Estimates, from a fitted model

Actually the ML-estimated lattice component of the thermal conductivity of HoB₂Ru is 9.3 W/(m K).
Actually the ML-estimated high-frequency dielectric constant of KCeSi₂Cl₃O₁₄ is 2.48.
Actually the ML-estimated band-gap energy of Na₃YI₆ is 3.89 eV.
Actually the ML-estimated Debye temperature Θ_D of BaFe₃Si₂ is 309 K.
Actually the ML-estimated shear modulus of MnAlGa2 (space group Fm-3m) is 56 GPa.
Actually the ML-estimated bulk modulus of Zr₂VAg [P6₃/mmc] is 100 gigapascals.
Actually the ML-estimated bulk modulus of Ti₂AgCSO₅ is 64 gigapascals.
Actually the ML-estimated highest zone-centre phonon frequency of MnNd₂NiO₆ is 679 cm⁻¹.
Actually the ML-estimated highest zone-centre phonon frequency of Na₂As₀.₄I₁.₆O₇ is 834 cm⁻¹.
Actually the ML-estimated band-gap energy of ZnGeSe₃ is 2.18 eV.
Actually the ML-estimated enthalpy of formation of GdSc is -0.08 eV/atom.
Actually the ML-estimated dielectric constant of NdTaTiS₆ is 52.
Actually the ML-estimated bulk modulus of Cu2B2C10Br2O11 is 17 gigapascals.
Actually the ML-estimated Debye temperature Θ_D of TiNiP is 492 K.
Actually the ML-estimated lattice component of the thermal conductivity of DyGeSn₂ is 2.89 W/(m K).
Actually the ML-estimated hardness of Ti₂Co₀.₈₃Sn₀.₁₇N is 18.1 GPa.